# Approximate values from a learned model for known or invented materials

Formula	Space group	Method	Remark	Result
junction between InP and InAs0.8125Sb0.1875 grown on InP(001)	-	ML-HSE06+SOC	this method failed a lab check	conduction band offset (InAs0.8125Sb0.1875 relative to InP) -0.43 eV
ZnY2Sr10Te3O11	No. 42	ML-r²SCAN+rVV10	-	predicted band gap 2.31 eV